Task: estimate the ML-r2SCAN result for AlIr₂Sn₃ (space group Fd3̄m, #227).
Answer: sunlight absorbed by an opaque piece 48 %

Task: estimate the ML-r2SCAN result for CaGa₃W₄Y₆ (space group R3̄m, #166).
Answer: sunlight absorbed by an opaque piece 46 %

Q: What does ML-r2SCAN give for Al₄Ba₂FeGa₃ (space group P4̄m2, #115)?
A: The sunlight absorbed by an opaque piece is 43 %.

Q: What does ML-r²SCAN+rVV10 give for AsSb₂ (space group Pmn2₁, #31)?
A: The sunlight absorbed by an opaque piece is 29 %.

Task: estimate the ML-r²SCAN+rVV10 result for AgAs₂Mn₅ (space group P4/nmm, #129).
Answer: sunlight absorbed by an opaque piece 50 %

Q: What does ML-r2SCAN give for Pt5CO2N2 (space group R-3m)?
A: The sunlight absorbed by an opaque piece is 46 %.

Task: estimate the ML-r2SCAN result for Co₃Fe₁₄LaNb₃ (space group Pmm2, #25).
Answer: sunlight absorbed by an opaque piece 39 %

Q: What does ML-r²SCAN+rVV10 give for MnNbTe₄ (space group Pmn2₁, #31)?
A: The sunlight absorbed by an opaque piece is 56 %.

Q: What does ML-r2SCAN give for RhSi₃Yb (space group I4mm, #107)?
A: The sunlight absorbed by an opaque piece is 39 %.

Q: What does ML-r2SCAN give for Ba₈Pt₆Zn (space group R3̄, #148)?
A: The sunlight absorbed by an opaque piece is 57 %.

Task: estimate the ML-r2SCAN result for AgAs₈Ru₃ (space group P2/m, #10).
Answer: sunlight absorbed by an opaque piece 55 %

Task: estimate the ML-r2SCAN result for YScMgAg (space group F-43m).
Answer: sunlight absorbed by an opaque piece 45 %

Task: estimate the ML-r²SCAN+rVV10 result for Bi₃K₃Li₂Na₆Rb (space group P3̄m1, #164).
Answer: sunlight absorbed by an opaque piece 64 %

Task: estimate the ML-r2SCAN result for Au₅PtY₄ (space group P4/mmm, #123).
Answer: sunlight absorbed by an opaque piece 36 %

Task: estimate the ML-r2SCAN result for Al₂NiSn₃ (space group P4/mmm, #123).
Answer: sunlight absorbed by an opaque piece 24 %

Q: What does ML-r2SCAN give for Ba2Ga6SbAs (space group R-3m)?
A: The sunlight absorbed by an opaque piece is 42 %.